ML-r2SCAN meta-GGA predicts that the (0001) face of 9R-BaRhO3 has a surface formation energy of 0.76 J m-2.
ML-r2SCAN+rVV10 predicts that C9H10ClNO5Se in P-1 has an effective mass of electrons of 5.5 mₑ.
ML-r2SCAN+rVV10 predicts that Pnma ScAlO3(001) on P4/nmm NaMgAs(001) (remark: this method failed a lab check) has an ideal work of separation of 0.51 J m-2.
ML-r2SCAN+rVV10 with HSE06 band edges predicts that Pbcn CaB2O4(001) on Amm2 BaTiO3(100) has a barrier height for holes going from the film to the substrate of -0.29 eV.
ML-r2SCAN meta-GGA gives amorphous Fe0.53P0.26Si0.15Ta0.06 (remark: a learned potential made the glass) a formation energy E_f of -0.16 eV atom⁻¹.
ML-r2SCAN meta-GGA gives the (100) face of Ca2LaYIn2O8 in Pmc21 a surface formation energy of 1.15 J m-2.
ML-HSE06 hybrid DFT gives Fe2H6CN4O in P3m1 a predicted band gap of 2.97 eV.
ML-r2SCAN meta-GGA gives amorphous SiO2/HfO2 with an oxide layer of 75% Sc and 25% Ta (remark: a learned potential made the glass; this method failed a lab check; the HfO2 is largely crystalline) a threshold voltage shift of -0.100 V.
ML-r2SCAN meta-GGA gives Pd5Zn2As in Pbam a bulk elastic modulus of 159 GPa.
ML-r2SCAN meta-GGA predicts that the (10-10) face of Ag2GaAlO4 in P-3m1 has a surface formation energy of 0.90 J m-2.
ML-r2SCAN with HSE06 band edges gives Li on Ca's site in Ca3Sc2O6 in I4/mmm (in the growth that favours it most) (remark: further charges may be stable) a defect formation energy E^f for a mid-gap Fermi level of 0.04 eV.
ML-r2SCAN with HSE06 band edges predicts that Be on a N-terminated diamond (001) substrate (remark: this method failed a lab check) has a Schottky barrier Φn of 3.17 eV.